Estimates, from a fitted model

Correction: the ML-estimated high-frequency permittivity of Pnma ZnHF is 2.07.